Estimated by a model fitted to DFT

4H-SiC, 1NN complex of the Ti-on-Si substitution with Ga on the C sublattice by estimated HSE06 -> charge-neutral pair binding energy 0.62 eV